Estimated by a model fitted to DFT

[estimated r2SCAN+rVV10] Pnma YCuS2(100) on Fm-3m PbSe(100): work of separation = 0.39 J/m2
[estimated r2SCAN+rVV10] La(111)/YPO₄(100) (zircon type) stack (remark: this method failed a lab check: a work of adhesion's change between two substrates): work of separation = 1.15 J/m2